# Output of a DFT surrogate for possibly hypothetical materials (not calculations)

ML-r²SCAN+rVV10 with HSE06 band edges gives zircon-type ZrSiO4(100) deposited on cubic GaSb(100) a valence band offset ΔE_v (positive if lower in GaSb) of -4.99 eV. ML-r²SCAN+rVV10 with HSE06 band edges gives cubic CeO2(110) deposited on cubic FeSi(110) a valence band offset ΔE_v (positive if lower in FeSi) of -2.18 eV. ML-r²SCAN+rVV10 with HSE06 band edges predicts that orthorhombic CrSBr(001) deposited on trigonal SrZn2P2(0001) has a valence band offset ΔE_v (positive if lower in SrZn2P2) of -1.48 eV. ML-r²SCAN+rVV10 with HSE06 band edges gives P4/nmm BaZrN2(001) on P-3m1 La2O2S(0001) a valence band offset ΔE_v (positive if lower in La2O2S) of 1.60 eV. ML-r²SCAN+rVV10 with HSE06 band edges predicts that A-Nd2O3(0001) deposited on tetragonal AuI(001) (remark: 4f levels left out) has a valence band offset ΔE_v (positive if lower in AuI) of -1.35 eV. ML-r²SCAN+rVV10 with HSE06 band edges gives cubic YN(100) deposited on tetragonal CdGeAs2(100) a valence band offset ΔE_v (positive if lower in CdGeAs2) of -0.79 eV. ML-r²SCAN+rVV10 with HSE06 band edges predicts that Cc Cu2GeS3(010) on P63mc CdSe(0001)A has a valence band offset ΔE_v (positive if lower in CdSe) of 0.49 eV. ML-r²SCAN+rVV10 with HSE06 band edges predicts that tetragonal PdS(110) deposited on rutile-type CoF2(100) has a valence band offset ΔE_v (positive if lower in CoF2) of 1.18 eV. ML-r²SCAN+rVV10 with HSE06 band edges gives cubic FeSi(110) deposited on orthorhombic CaTiO3(100) a valence band offset ΔE_v (positive if lower in CaTiO3) of 3.00 eV. ML-r²SCAN+rVV10 with HSE06 band edges predicts that orthorhombic Sr2Ge(010) deposited on rhombohedral LaAlO3(10-14) has a valence band offset ΔE_v (positive if lower in LaAlO3) of 4.27 eV. ML-r²SCAN+rVV10 with HSE06 band edges predicts that trigonal SrMg2As2(10-11) deposited on 2H delafossite AgAlO2(10-10) has a valence band offset ΔE_v (positive if lower in AgAlO2) of 2.28 eV. ML-r²SCAN+rVV10 with HSE06 band edges predicts that t-HfO2(001) deposited on trigonal Cs2PtC2(10-10) has a valence band offset ΔE_v (positive if lower in Cs2PtC2) of -5.64 eV. ML-r²SCAN+rVV10 with HSE06 band edges predicts that Pnma GdScO3(001) on P213 FeSi(110) (remark: 4f levels left out) has a valence band offset ΔE_v (positive if lower in FeSi) of -2.92 eV. ML-r²SCAN+rVV10 with HSE06 band edges predicts that tetragonal WO3(001) deposited on tetragonal SrS2(001) has a valence band offset ΔE_v (positive if lower in SrS2) of -2.09 eV. ML-r²SCAN+rVV10 with HSE06 band edges predicts that cubic BaF2(111) deposited on orthorhombic perovskite BaTiO3(010) has a valence band offset ΔE_v (positive if lower in BaTiO3) of -2.86 eV. ML-r²SCAN+rVV10 with HSE06 band edges gives tetragonal PrSF(001) deposited on high-temperature hexagonal BaAl2O4(0001) (remark: 4f levels left out) a valence band offset ΔE_v (positive if lower in BaAl2O4) of 0.98 eV. ML-r²SCAN+rVV10 with HSE06 band edges gives F-43m GaP(110) on F-43m SiC(111)A, fit 4 a valence band offset ΔE_v (positive if lower in SiC) of 0.75 eV. ML-r²SCAN+rVV10 with HSE06 band edges predicts that Fm-3m NaF(100) on I-42m Cu2WS4(001) has a valence band offset ΔE_v (positive if lower in Cu2WS4) of -2.17 eV. ML-r²SCAN+rVV10 with HSE06 band edges gives rhombohedral RbLuS2(10-11) deposited on defect chalcopyrite ZnIn2Se4(001), lattice match 2 a valence band offset ΔE_v (positive if lower in ZnIn2Se4) of -0.68 eV. ML-r²SCAN+rVV10 with HSE06 band edges gives P4/nmm BaZrN2(001) on F-43m TmNiSb(110) (remark: 4f levels left out) a valence band offset ΔE_v (positive if lower in TmNiSb) of -1.18 eV. ML-r²SCAN+rVV10 with HSE06 band edges predicts that Ia-3 Dy2O3(110) on R-3m CuGaO2(01-12) (remark: 4f levels left out) has a valence band offset ΔE_v (positive if lower in CuGaO2) of -1.63 eV. ML-r²SCAN+rVV10 with HSE06 band edges gives tetragonal BiOCl(001) deposited on cubic AgCl(100) a valence band offset ΔE_v (positive if lower in AgCl) of -2.42 eV. ML-r²SCAN+rVV10 with HSE06 band edges gives orthorhombic Ag2GeS3(010) deposited on cubic GaN(110) a valence band offset ΔE_v (positive if lower in GaN) of 1.07 eV. ML-r²SCAN+rVV10 with HSE06 band edges predicts that I-42m Ag2ZnSnS4(001) on P41212 MgAs4(101) has a valence band offset ΔE_v (positive if lower in MgAs4) of -0.48 eV. ML-r²SCAN+rVV10 with HSE06 band edges gives NaCl-type KI(110) deposited on rhombohedral RbTbSe2(10-14) (remark: 4f levels left out) a valence band offset ΔE_v (positive if lower in RbTbSe2) of -1.21 eV. ML-r²SCAN+rVV10 with HSE06 band edges predicts that cubic Bi4Si3O12(110) deposited on orthorhombic Ca2Si(011) has a valence band offset ΔE_v (positive if lower in Ca2Si) of -3.21 eV. ML-r²SCAN+rVV10 with HSE06 band edges predicts that rhombohedral BaSnF6(01-12) deposited on orthorhombic SrZnO2(100) has a valence band offset ΔE_v (positive if lower in SrZnO2) of -4.93 eV. ML-r²SCAN+rVV10 with HSE06 band edges predicts that tetragonal InGaSb2(100) [zincblende (110)] deposited on orthorhombic MgB4(101) has a valence band offset ΔE_v (positive if lower in MgB4) of -0.43 eV. ML-r²SCAN+rVV10 with HSE06 band edges gives Fm-3m SrSe(100) on Fm-3m CaO(100) a valence band offset ΔE_v (positive if lower in CaO) of 0.92 eV. ML-r²SCAN+rVV10 with HSE06 band edges gives R-3m CdCN2(01-12) on P42/mnm TiO2(100) a valence band offset ΔE_v (positive if lower in TiO2) of 1.55 eV. ML-r²SCAN+rVV10 with HSE06 band edges gives Fm-3m AgBr(111) on Pnma Ca2GeO4(101) a valence band offset ΔE_v (positive if lower in Ca2GeO4) of 1.52 eV. ML-r²SCAN+rVV10 with HSE06 band edges gives hexagonal MnTe(0001) deposited on tetragonal Ag2BaGeS4(001) a valence band offset ΔE_v (positive if lower in Ag2BaGeS4) of 0.23 eV.